Estimated by a model fitted to DFT

{"compound": "baddeleyite (ZrO₂)", "system": "Zr-on-O antisite defect complexed with Zr-site Be (Zr_O–Be_Zr)", "method": "surrogate HSE06", "remark": "shallow levels aren't counted", "(-/2-) charge transition level below the CBM [eV]": 0.88}